Crystal; Symmetry; Case; Method; Result
Ca3HfN4; Cmmm; (201) face; an ML model of the study of adsorption in HSE06+D4 (starting from r2SCAN's structures); adsorption energy E_ads of CO calculated using HSE06 with the D4 dispersion correction -2.1 eV
Cr5O3; I4/mcm; (310) face; an ML model of the study of adsorption in HSE06 (starting from r2SCAN's structures); HSE06 ΔE_ads(N) -1.6 eV
NaAlSnP2; P3m1; (01-12) surface; ML-r2SCAN; E_ads(H) from r2SCAN -0.1 eV
Nb13Zn2P3C9; P6/mmm; (10-11) surface; ML-RPBE; hydrogen adsorption energy calculated with the RPBE functional -0.6 eV
Na2CoMn2S6; I4/mmm; (103) face; ML-RPBE; nitrogen adsorption energy calculated with the RPBE functional 1.4 eV
C36H16N4O2; P-1; (011) face; ML-RPBE; nitrogen adsorption energy calculated with the RPBE functional 1.8 eV
Hf3MnSn2Se12; P-1; (010) surface; ML-RPBE; hydrogen adsorption energy calculated with the RPBE functional 0.0 eV
CoAu2; C2/m; (20-1) face; ML-RPBE; hydrogen adsorption energy calculated with the RPBE functional 0.2 eV
HfZrSc3N4; Immm; (114) surface; ML-RPBE; nitrogen adsorption energy calculated with the RPBE functional -1.9 eV
YSc12Ag6O14Se6; P4mm; (001) face; an ML model of the study of adsorption in HSE06+D4 (starting from r2SCAN's structures); adsorption energy E_ads of CO calculated using HSE06 with the D4 dispersion correction -0.8 eV
Zr2PbN; P63/mmc; (10-10) face; ML-RPBE; hydrogen adsorption energy calculated with the RPBE functional -0.3 eV
NiIr3; I4/mmm; (112) face; an ML model of the study of adsorption in HSE06 (starting from r2SCAN's structures); adsorption energy E_ads of OH calculated with the HSE06 hybrid functional 0.3 eV
SrLaAgZn; F-43m; (310) surface; an ML model of the study of adsorption in HSE06 (starting from r2SCAN's structures); HSE06 ΔE_ads(S) -3.2 eV
MoPb3; Pm-3m; (210) surface; ML-r2SCAN; energy of adsorption of H2O (r²SCAN meta-GGA) -0.5 eV
Hf10Ta6C15; Im-3m; (100) face; an ML model of the study of adsorption in HSE06 (starting from r2SCAN+rVV10's structures); HSE06 ΔE_ads(H) -0.6 eV
CrMo3; Pm-3m; (111) face; ML-BEEF-vdW, on RPBE's structures; BEEF-vdW adsorption energy of OOH 2.1 eV
Zr4Fe3Ru; P4/mmm; (100) surface; an ML model of the study of adsorption in HSE06+D4 (starting from r2SCAN's structures); HSE06+D4 adsorption energy of fluorine -2.7 eV
TaMo2C2; C2/m; (100) face; ML-BEEF-vdW, on RPBE's structures; BEEF-vdW adsorption energy of OH -1.1 eV
aluminum tantalate (AlTaO4); P-1; (001) face; ML-r2SCAN; energy of adsorption of OH (r²SCAN meta-GGA) 1.7 eV
TaNi6Zn; P4/mmm; (001) face; ML-RPBE; hydrogen adsorption energy calculated with the RPBE functional -0.5 eV
Ti3Mn4Se6S3; F-43m; (110) surface; an ML model of the study of adsorption in HSE06 (starting from r2SCAN's structures); adsorption energy E_ads of CH3 calculated with the HSE06 hybrid functional 0.6 eV
HfIn2; Cm; (10-1) face; ML-r2SCAN; energy of adsorption of CO (r²SCAN meta-GGA) -1.9 eV
diplatinum silicide (Pt2Si); I4/mmm; (301) face; ML-r2SCAN; E_ads(H) from r2SCAN -0.4 eV
GdIn3; Pm-3m; (111) surface; an ML model of the study of adsorption in HSE06+D4 (starting from r2SCAN's structures); adsorption energy E_ads of CH3 calculated using HSE06 with the D4 dispersion correction 0.7 eV
ZnHg2Te3; Imm2; (010) face; an ML model of the study of adsorption in HSE06 (starting from r2SCAN+D4's structures); adsorption energy E_ads of CO calculated with the HSE06 hybrid functional -0.2 eV
Mg2Sc3Co3Sn2; Cmmm; (110) face; ML-RPBE; hydrogen adsorption energy calculated with the RPBE functional -0.7 eV
Ti9Ir7N2; Pm-3m; (111) face; ML-r2SCAN; energy of adsorption of CO (r²SCAN meta-GGA) -2.5 eV
HfMgTi2Sb2Pt16; P-1; (10-1) face; ML-RPBE; chlorine adsorption energy calculated with the RPBE functional -1.1 eV
Cu2NiO3; P-1; (011) face; ML-RPBE; carbon adsorption energy calculated with the RPBE functional 3.6 eV
Hf5ZrAs6; C2/m; (10-1) face; an ML model of the study of adsorption in HSE06+D4 (starting from r2SCAN's structures); adsorption energy E_ads of CO calculated using HSE06 with the D4 dispersion correction -1.1 eV
Ga9Ni12Sb2As3Pt6; Cm; (13-3) face; an ML model of the study of adsorption in HSE06 (starting from r2SCAN's structures); adsorption energy E_ads of CO calculated with the HSE06 hybrid functional -1.6 eV
Sc6Fe2Tl; Immm; (010) face; ML-r2SCAN; energy of adsorption of NH3 (r²SCAN meta-GGA) -1.2 eV